VBiO4 (Cmcm), (0 0 1) face, from the bulk band edges by ML-r²SCAN -> ionization potential 6.12 eV
Tm2Cu2O5 (Pna21), (0 1 0) face by ML-r²SCAN+U -> E_surf 1.34 J/m2
cuprite Cu2O (110)/cubic TlBr (110) by ML-r²SCAN+rVV10 (remark: this method failed a lab check) -> interface separation energy 0.98 J/m2
Au2Ag2La (I4/mmm), neutral V_Au defect, in the gold-rich limit by ML-r²SCAN -> formation enthalpy 1.15 eV
amorphous La2O3/B2O3/MgO-doped SiO2 (10.8 mol% La2O3, 2.8 mol% B2O3 and 2.3 mol% MgO) by ML-r²SCAN+rVV10 (remark: a learned potential made the glass) -> mass density (ρ) 3.17 g/cm3
FrUP2Se8 (P-3m1) by ML-HSE06 -> estimated E_gap 1.69 eV
RbBrO3 (R3m) by ML-r²SCANh -> optical dielectric constant 2.61
VFeO3 (R-3) by ML-HSE06, on the structure from r²SCAN+U -> optical dielectric constant 6.68
CdCa2Sr4BaS8 (I-4) by ML-r²SCAN+rVV10 (remark: without LO-TO splitting) -> top zone-centre optical mode 277 1/cm
SnBe3MgB3P3O18 (P-6c2) by ML-r²SCAN, quasi-harmonic to first order -> αV/3 at room temperature (r2SCAN) 1.5 ×10⁻⁶ K⁻¹
BiPu2Na3Se3S3 (P2/m), neutral V_Na defect, in the sodium-rich limit by ML-r²SCAN -> formation enthalpy 2.41 eV
InMnPbCl5 (C2/c) by ML-r²SCAN+U+rVV10 -> electron effective mass m* 1.37 mₑ
interface between crystalline TiZrN2 and amorphous SiO2 by ML-r²SCAN (remark: a learned potential made the glass; this method failed a lab check) -> effective work function 3.27 eV
PuLa2K3S6 (C2/m) by ML-r²SCAN+rVV10 -> elastic shear modulus 24.7 GPa
amorphous Sb58Zn28Sn14 oxide by ML-r²SCAN (remark: a learned potential made the glass) -> total dielectric constant (electronic + ionic) 14.6
amorphous In64Sn23Zn13 oxide by ML-r²SCAN+rVV10 (remark: a learned potential made the glass) -> modulus of elasticity in tension 111 GPa
Ta2Nb3Al (Cmmm) by ML-r²SCAN -> estimated E_gap 0.00 eV
GaCa3P3 (Cmce) by ML-r²SCAN+rVV10 (remark: without LO-TO splitting) -> top zone-centre optical mode 359 1/cm
orthorhombic GaAgSe2, Mg_Ag defect by ML-r²SCAN with HSE06 band edges (remark: further charges may be stable) -> (0/+) thermodynamic transition level above the valence band edge 1.55 eV
junction between In0.3125Ga0.6875As0.6875P0.3125 and AlAs on a (001) GaAs substrate by ML-HSE06 with spin–orbit coupling (remark: this method failed a lab check) -> conduction band discontinuity ΔEc (positive if higher in AlAs) 0.21 eV
film of NiAl (110) on K-terminated KMgF3 (001) by ML-r²SCAN+rVV10 (remark: this method failed a lab check) -> work of interfacial separation per unit area 0.35 J/m2
amorphous Bi0.7La0.3O1.5 by ML-r²SCAN with HSE06's shift (remark: a learned potential made the glass; this method failed a lab check) -> estimated Eg (Tauc) 3.08 eV
OsScGe3 (R-3m) by ML-r²SCAN -> estimated E_gap 0.00 eV
HfCr2SrO6 (R3) by ML-r²SCAN+U -> hole effective mass 8.5 mₑ